Surrogate-model predictions

P4132 Ta3Al2C(100) on Cmcm TaB(010) by ML-r²SCAN+rVV10 -> separation work 5.98 J m-2
Pm-3m Ba3SnO(111) on P-6m2 ZrTe(11-20) by ML-r²SCAN+rVV10 -> separation work 1.77 J m-2
film of ThRh3(111) [Pm-3m] on ScAlO3(110) [Pnma] by ML-r²SCAN+rVV10 (remark: this method failed a lab check: work of separation) -> separation work 1.63 J m-2
CoAl(110) on ZrC(110) (rock salt structure) by ML-r²SCAN+rVV10 (remark: this method has passed no lab check, and failed one on pairs that react) -> ideal work of separation (W_sep) 3.79 J m-2